Surrogate-model predictions

Task: estimate the ML-HSE06 result for Te substituting for O next to interstitial F in monoclinic HfO2.
Answer: binding energy of the complex formed via Te_O(+2) + F_i(-1) → Te_O–F_i(+1) 1.93 eV

Q: What does ML-estimated HSE06 give for Ti occupying one Al site next to Ta occupying one Al site in wurtzite AlN?
A: The binding energy (positive if they attract) (Ta_Al(0) + Ti_Al(0) → Ta_Al–Ti_Al(0)) is 0.85 eV.

Q: What does surrogate HSE06 give for a nearest-neighbor pair of interstitial oxygen and magnesium substituting for silicon in diamond cubic Si (space group Fd-3m)?
A: The binding energy (positive if they attract) (Mg_Si(-2) + O_i(0) → Mg_Si–O_i(-2)) is 0.11 eV.

Q: What does ML-predicted HSE06 give for Mg occupying one Zr site adjacent to B substituting for Zr in monoclinic ZrO2 (space group P21/c) (remark: shallow levels aren't counted)?
A: The ε(0/-1) referenced to the valence band edge is 1.18 eV.

Q: What does ML-estimated HSE06 give for Ga at a Si site next to a Li atom at an interstitial site in 3C-SiC?
A: The energy gain upon Ga_Si(-1) + Li_i(+1) → Ga_Si–Li_i(0) is 0.69 eV.

Task: estimate the ML-predicted r2SCAN result for mobile interstitial Si in charge state -2 in Y2O3 (bixbyite).
Answer: activation energy for migration 1.5 eV

Q: What does ML-predicted HSE06 give for S on the O sublattice next to As at a site normally held by O in rock-salt MgO?
A: The binding energy of the pair in charge state +1 is 0.94 eV.

Q: What does ML-HSE06 give for a nearest-neighbor pair of W at a Mo site and Lu substituting for Mo in bulk 2H-MoS2?
A: The complex binding energy with E_F at the valence band's top is -0.07 eV.

Task: estimate the estimated HSE06 result for Zn occupying one Si site immediately neighbouring one P atom in place of a host Si atom in β-Si3N4 (remark: shallow levels aren't counted).
Answer: CBM-referenced depth of ε(-1/-3) 0.78 eV

Task: estimate the estimated HSE06 result for the C_Si substitutional defect and one Ca atom in place of a host Si atom on neighbouring sites in α-quartz SiO2 (space group P3221).
Answer: binding energy for E_F pinned at the conduction band's bottom 0.8 eV

Task: estimate the surrogate HSE06 result for Mo migration by the interstitial mechanism in In2O3 (space group Ia-3) (bixbyite, charge +6).
Answer: kinetic barrier to long-range diffusion 1.67 eV

Task: estimate the ML-HSE06 result for Zn on the W sublattice in the first coordination shell of a single Mg atom replacing W in bulk 2H-WSe2 (remark: shallow levels aren't counted).
Answer: depth of the 0/-1 level below the CBM 0.96 eV

Task: estimate the ML-estimated HSE06 result for a Hf_Zn substitution next to a H_i interstitial in ZnTe (space group F-43m).
Answer: energy gain upon Hf_Zn(0) + H_i(-1) → Hf_Zn–H_i(-1) 0.41 eV

Task: estimate the ML-estimated HSE06 result for the Al_B-F_As pair in zinc-blende BAs (remark: shallow levels aren't counted).
Answer: ε(0/-1) measured down from the conduction band edge 0.47 eV

Task: estimate the surrogate HSE06 result for C substituting for Ga paired with a Fe interstitial in wurtzite GaN.
Answer: pair binding energy (C_Ga(+1) + Fe_i(0) → C_Ga–Fe_i(+1)) 1.49 eV

Q: What does ML-HSE06 give for O on As's site next to interstitial Cl in zinc-blende GaAs?
A: The binding energy (positive if they attract) (O_As(+1) + Cl_i(+1) → O_As–Cl_i(+2)) is 0.68 eV.

Q: What does ML-estimated HSE06 give for tin in place of one indium atom paired with interstitial beryllium in zinc-blende InP?
A: The complex binding energy with E_F at the conduction band's bottom is 0.3 eV.

Q: What does ML-predicted HSE06 give for In occupying one Sc site as a nearest neighbour of the N interstitial in cubic Sc2O3?
A: The binding energy (positive if they attract) (In_Sc(0) + N_i(-3) → In_Sc–N_i(-3)) is 0.31 eV.

Task: estimate the estimated r2SCAN result for the Bi interstitial in the +3 charge state in anatase TiO2.
Answer: migration barrier 1.46 eV

Q: What does ML-r2SCAN give for mobile interstitial Sb carrying total charge +5 in HfSiO4 (zircon-type)?
A: The kinetic barrier to long-range diffusion is 2.17 eV.

Task: estimate the ML-HSE06 result for the Mn-on-Al substitution and the P_Al substitutional defect on neighbouring sites in theta-Al2O3.
Answer: neutral complex dissociation energy 1.84 eV

Q: What does ML-predicted r2SCAN give for the +1 state of Fe substituting Ge and migrating via a Ge vacancy in germanium?
A: The diffusion barrier is 0.92 eV.

Task: estimate the ML-HSE06 result for a potassium atom at an interstitial site beside a Mg_Sn substitution in cassiterite (SnO2).
Answer: charge-neutral pair binding energy 2.87 eV

Task: estimate the surrogate r2SCAN result for Si on interstitial sites with charge +2 in YOF (space group R-3m) (rhombohedral).
Answer: migration barrier 1.59 eV